Q: What does ML-DFT-HSE06 give for orthorhombic CuSiO3 (#51)?
A: The electronic part of the relative permittivity (εel) is 2.94.

Task: estimate the ML-r²SCAN+rVV10 result for the tetragonal AgAlSe2 (101)/NaCl-type LuN (100) interface (remark: this method failed a lab check).
Answer: interfacial work of separation 0.91 J/m²

Q: What does ML-DFT-r2SCAN give for tetragonal SrMg3SiN4 (#84)?
A: The static k value is 15.8.

Q: What does ML-r²SCAN+U give for the monoclinic V3Si2O8 (111) surface (#5)?
A: The surface energy σ is 1.52 J/m².

Task: estimate the ML-r²SCAN+rVV10 result for orthorhombic Cs5TlH12C8Cl10 (#29).
Answer: effective mass of electrons 2.16 m0

Task: estimate the ML-r²SCAN+rVV10 with HSE06 band edges result for α-Al (100) on defect chalcopyrite ZnAl2Te4 (100), fit 2 (remark: this method failed a lab check).
Answer: Schottky barrier to the conduction band 1.18 eV

Task: estimate the ML-HSE06 with spin–orbit coupling result for the GaSb0.6875As0.3125/In0.1875Al0.8125As0.625P0.375 heterojunction, coherently strained to (001)-oriented GaAs (remark: this method failed a lab check).
Answer: VBM of GaAs0.3125Sb0.6875 relative to In0.1875Al0.8125As0.625P0.375 1.46 eV

Task: estimate the ML-HSE06 with spin–orbit coupling result for the In0.5Al0.1875Ga0.3125As/Ge heterojunction, coherently strained to (110)-oriented Ge (remark: this method failed a lab check).
Answer: VBM of In0.5Al0.1875Ga0.3125As relative to Ge -0.46 eV